Surrogate-model predictions

orthorhombic perovskite SrNbO3(100) on top of cubic LaCd(100) / ML-predicted r2SCAN+rVV10 / work of separation W_sep 1.7 J m-2
hexagonal Ti2AlC(0001) on top of B1 thorium monoselenide (100) / ML-predicted r2SCAN+rVV10 / work of separation W_sep 2.32 J m-2
α-Ga(100) on top of hexagonal aluminum diboride (0001) / ML-predicted r2SCAN+rVV10 / work of separation W_sep 1.58 J m-2
ferroelectric orthorhombic hafnium oxide (110) on top of cubic lead fluoride (110) / ML-predicted r2SCAN+rVV10 / work of separation W_sep 1.45 J m-2
cubic HoTl(100) on top of cubic scandium monosulfide (100) / ML-predicted r2SCAN+rVV10 / work of separation W_sep 1.86 J m-2
Cmcm ZrSi(001) on P-3m1 CaZn2As2(0001) / ML-predicted r2SCAN+rVV10 (remark: this method failed a lab check: work of separation) / work of separation W_sep 1.7 J m-2
CuPd(110) coating on hafnium silicate (100) (zircon structure) / ML-predicted r2SCAN+rVV10 (remark: this method failed a lab check: a work of adhesion's change between two substrates) / work of separation W_sep 1.02 J m-2
monoclinic Cu6Sn5(001) on top of CdI2-type palladium ditelluride (0001) / ML-predicted r2SCAN+rVV10 / work of separation W_sep 1.07 J m-2
monoclinic Cu6Sn5(001) on top of monoclinic strontium metasilicate (100) / ML-predicted r2SCAN+rVV10 (remark: this method failed a lab check: work of separation) / work of separation W_sep 0.8 J m-2
Immm RbO(001) on I-42m Cu2HgSiTe4(001) / ML-predicted r2SCAN+rVV10 / work of separation W_sep 0.3 J m-2
cubic ytterbium(111) on top of cubic indium antimonide (110) / ML-predicted r2SCAN+rVV10 (remark: this method failed a lab check: work of separation) / work of separation W_sep 1.61 J m-2
orthorhombic AlGaN2(010) [wurtzite (10-10)] on top of orthorhombic barium carbonate (001) / ML-predicted r2SCAN+rVV10 / work of separation W_sep 1 J m-2
CsCl-type HoRh(100) on top of orthorhombic Cu3Sn(001) / ML-predicted r2SCAN+rVV10 / work of separation W_sep 3.18 J m-2
tetragonal titanium diantimonide (112) on top of cubic SrTl(111) / ML-predicted r2SCAN+rVV10 / work of separation W_sep 1.49 J m-2
cubic yttrium dodecaboride (110) on top of tetragonal ditungsten boride (101) / ML-predicted r2SCAN+rVV10 / work of separation W_sep 4.89 J m-2
cubic dititanium carbide (100) on top of cubic magnesium selenide (100) / ML-predicted r2SCAN+rVV10 (remark: this method failed a lab check: work of separation) / work of separation W_sep 1.16 J m-2